# Predictions of a model fitted to DFT

We ran ML-DFT-r2SCAN on Pu2Ni2Sn (P4/mbm) (remark: without LO-TO splitting) and found that its top optical phonon is 186 cm-1. We ran ML-DFT-r2SCAN on NaYSrWO6 (Cm) (remark: without LO-TO splitting) and found that its top optical phonon is 865 cm-1. When 4H-SiC with an amorphous Zr0.4Hf0.6O2 overlayer is calculated with ML-r2SCAN with hybrid band edges (remark: a learned potential made the glass; this method failed a lab check), the electron barrier is 0.6 eV. We ran ML-r2SCAN on a learned potential's paths on Sr migration by the interstitial mechanism in Sr3Au3Si (C2/m) (path: the easiest) and found that its migration barrier is 0.4 eV. We ran ML-r2SCAN+rVV10 on Mo18ReS35 (molybdenum rhenium sulfide) (P3m1, trigonal) and found that its bulk modulus is 58 GPa. When amorphous H31Mo39Co20Si10 at 2.492 g/cm³ is calculated with ML-DFT-r2SCAN (remark: a learned potential made the glass), the static dielectric constant is 17. When ordered CsAl0.5In0.25Ga0.25Se2 (C2/c, monoclinic) is calculated with ML-DFT-r2SCAN, the energy of formation is -1.2 eV/atom. When the rock salt-type NaF(110)–TiAl(101) interface is calculated with ML-r2SCAN+rVV10 with HSE06 band edges, the electron barrier is 1.9 eV. We ran ML-DFT-r2SCAN on a (001)-oriented surface of FMgBi (Pnma, orthorhombic) and found that its work function is 4.1 eV. When VCoSi/AlGaN2(000-1) is calculated with ML-r2SCAN with HSE06 band edges (remark: this method failed a lab check), the electron barrier is 1.9 eV. When a (10-10)-oriented surface of MoAs (molybdenum arsenide) (P63mc, hexagonal) is calculated with ML-BEEF-vdW, on RPBE's structures, the adsorption energy of O by BEEF-vdW is -0.5 eV. When the junction between In0.625Ga0.375As0.125P0.875 and Hg0.125Cd0.875S0.4375Se0.5625, (001) orientation, at the in-plane lattice constant of InP is calculated with ML-HSE06 + SOC (remark: this method failed a lab check), the electron barrier from the first layer into the second is -0.5 eV. When NiSb2O6 (P-31m) is calculated with ML-r2SCAN, quasi-harmonic to first order, the mean linear thermal expansion at 300 K by r2SCAN is 7 10⁻⁶/K. When In0.3125Al0.6875As/In0.125Al0.875P0.6875Sb0.3125 on Cd0.125Mg0.875S0.9375Se0.0625(001) is calculated with ML-HSE06 + SOC (remark: this method failed a lab check), the electron barrier from the first layer into the second is -0.2 eV. When Ti7Cu4O15 (titanium copper oxide) (Imma, orthorhombic) is calculated with ML-r2SCAN+U, the predicted band gap is 0.1 eV. When melt-quenched amorphous 55.8In2O3·33.3SnO2·10.8Ga2O3 is calculated with ML-r2SCAN+rVV10 (remark: a learned potential made the glass), the density is 6.7 g/cm³.